A fitted model's guesses for known or invented materials (not first-principles results)

When YCu₄Al₈ (I4/mmm) is calculated with ML-DFT-r2SCAN, the C44 is 69.6 GPa. When PtZrO₄ (I4₁md) is calculated with ML-DFT-r2SCAN, the total infrared intensity is 6066 km/mol. We ran ML-DFT-r2SCAN on CaMgAl₁₂In₁₀ (Immm) and found that its ε2^inter(3 eV) is 8.7. We ran ML-r2SCAN+rVV10 shifted to the HSE06 gap on Tc9H8CuN4O3 (P-1) and found that its ideal PCE at 0.5 μm absorber thickness (direct transitions only) is 22.0 %. When Bi3LuBeS7 (P63) (at 300 K) is calculated with ML-DFT-r2SCAN, the phonon frequency below which 50% of the heat is carried is 25.0 cm^-1. We ran ML-DFT-r2SCAN on Nb₄NiCo (P4/mcc) and found that its ρ0λ product is 12.8 ×10⁻¹⁶ Ω m². We ran ML-r2SCAN with spin–orbit coupling on Na₂CuSbS₃ (P2₁/c) and found that its spin-splitting parameter α of the valence band is 0.0000 eV Å. When PbFeO3 (Pm-3m) is calculated with ML-r2SCAN+U, the T_vis of a 10 nm film is 64.4 %. When ScMgPt₂ (P-3) is calculated with ML-DFT-r2SCAN, the solar energy absorption of an opaque layer is 36.0 %. We ran ML-DFT-r2SCAN on BaCCuGa (R3m) and found that its predicted band-gap energy (incl. SOC) is 0.00 eV. We ran ML-r2SCAN+rVV10 on Rb₂GeS₃ (P-1) and found that its phonon free energy at 600 K is -188 meV/atom. We ran ML-DFT-r2SCAN on BaGe3O4 (P-62c) and found that its highest electromechanical coupling k² in the thickness-shear mode is 2.4 %.